{"formula": "Si3Po2C3O2", "sg": "C2/m", "xc": "ML-r2SCAN", "minimum reflectance of the dip [%]": 20.6}